According to ML-r2SCAN+rVV10, the C54-structured TiSi2(010)–Ni(111) interface (remark: this method failed a lab check) has a work of separation of 4.1 J/m².